Estimates from a network trained on simulations for real and hypothetical materials (not calculations):

Q: What does ML-r2SCAN+U give for NiSr(SiO3)2 (space group Imm2, no. 44)?
A: The energy advantage of parallel spin alignment over the best alternative arrangement is -1 meV per magnetic atom.

Task: estimate the ML-r2SCAN+rVV10 shifted to the HSE06 gap result for K3P2Br6Cl3 (space group P-3m1).
Answer: birefringence in the long-wavelength limit 0.0262

Q: What does ML-r²SCAN give for zirconium niobium nitride (ZrNb12N) (space group I4/mmm, no. 139)?
A: The D_calc is 8.30 g/cc.

Q: What does ML-r²SCAN give for La2Rh3AuSn4 (space group P-4m2)?
A: The percentage of solar radiation absorbed by an opaque slab is 42.4 %.

Q: What does ML-r²SCAN give for BaSr3Zn7Pd6 intermetallic (space group Cccm, no. 66)?
A: The interband ε2 at 3 eV is 7.60.

Q: What does ML-r²SCAN give for HoZn2 intermetallic (space group Imma, no. 74)?
A: The elastic modulus is 117 GPa.

Task: estimate the ML-r²SCAN result for magnesium cobalt germanide (Mg2CoGe) (space group P63/mmc, no. 194).
Answer: percentage of solar radiation absorbed by an opaque slab 46.5 %

Task: estimate the ML-DD-r2SCANH with spin-orbit coupling result for BAlO3 (space group P63/mmc, no. 194).
Answer: energy by which the lowest direct gap exceeds the band gap with the DD-r2SCANH functional 0.203 eV

Q: What does ML-r2SCAN+rVV10 give for potassium cesium tin bromide (K2Cs2SnBr6) (space group C2/m, no. 12)?
A: The D_calc is 3.50 g/cc.

Task: estimate the ML-r2SCAN+rVV10 result for the (101) surface of TaTe2Br6 (space group P-1).
Answer: mean of the two principal surface stresses (tension positive) 0.04 N/m

Task: estimate the ML-r²SCAN result for NdAg3S3 (space group R-3).
Answer: ⟨ħω_LO⟩ 27.7 meV

Task: estimate the ML-r2SCAN+rVV10 result for Cu6Si2Ni5Ge3P20Pt4 (space group P2/m).
Answer: interband ε2 at 3 eV 15.7

Task: estimate the ML-r²SCAN result for CuRhS2 (space group R-3m).
Answer: F_vib(50 K) 44.8 meV atom⁻¹

Task: estimate the ML-r²SCAN result for LaNiPtIn5 (space group Imm2).
Answer: cohesion energy 3.81 eV/atom

Q: What does ML-r²SCAN give for Ta3InB2 (space group P4/mmm)?
A: The percentage of solar radiation absorbed by an opaque slab is 47.3 %.

Task: estimate the ML-r2SCAN+rVV10 result for Pb3Bi2 (space group R-3m).
Answer: density of states at the Fermi level 0.451 per eV per atom

Q: What does ML-r²SCAN give for Ca13Cu2 (space group P-1)?
A: The relative change in magnetic moment per unit volumetric strain, (dM/M)/(dV/V) is -0.10.

Q: What does ML-r2SCAN+rVV10 with HSE06 band edges give for a hexagonal beryllium (0001)/α-Bi2Ti4O11 (201) stack (remark: this method failed a lab check)?
A: The p-SBH is 3.07 eV.

Q: What does ML-r2SCAN+U shifted to the HSE06 gap give for Ba5GeO4(BO3)2 (space group Pmc21)?
A: The direct-transition absorption onset at α = 1 × 10⁴ cm⁻¹ is 5.69 eV.

Q: What does ML-r²SCAN give for Mg2Pt4Zn intermetallic (space group C2/m, no. 12)?
A: The density of states at the Fermi level with spin-orbit coupling is 0.356 per eV per atom.

Q: What does ML-r²SCAN give for zirconium tungsten oxide (ZrW2O8) (space group Pmn21, no. 31)?
A: The absolute hydrostatic piezoelectric constant dh is 4.17 pC/N.

Task: estimate the ML-r2SCAN shifted to the HSE06 gap result for indium scandium sulfide (In2Sc4S9) (space group P-3c1, no. 165).
Answer: direct-transition absorption onset at α = 1 × 10⁴ cm⁻¹ 2.58 eV

Q: What does ML-r²SCAN give for Ca2Mg3Al2Zn3CuNi (space group Cmmm, no. 65)?
A: The intensity reflection coefficient at 550 nm is 63.7 %.

Task: estimate the ML-r2SCAN+rVV10 result for gallium scandium iodide (GaSc7I12) (space group R-3, no. 148).
Answer: C44 15.3 GPa